Rough figures, taken from calculations and perturbed at random.

If you need the metastable transition level below conduction band (+5/+4) for a defect pair of a substitutional N impurity at the O site and a substitutional Ti impurity at the Hf site in polar orthorhombic hafnium oxide (Pca21, no. 29) (remark: the host may rearrange around N_O–Ti_Hf(+5)), approximate HSE06 gives 4.39 eV.
The metastable transition level below conduction band (+1/0) obtained with approximate HSE06 for a defect pair of a substitutional La impurity at the Hf site and a substitutional N impurity at the O site in HZO (Pc, no. 7, an ordered alloy) is 3.87 eV.
Evaluating the metastable transition level below conduction band (+2/+1) for a defect pair of a substitutional Si impurity at the La site and a substitutional Si impurity at the La site in hexagonal lanthanum oxide with approximate HSE06 gives about 0.6 eV.
Going by approximate HSE06, the metastable transition level below conduction band (-1/-2) for a defect pair of a substitutional Si impurity at the B site and a substitutional Si impurity at the B site in h-boron nitride (remark: Si_B–Si_B(-2) has rearranged away from the named sites) should be about 1.54 eV.
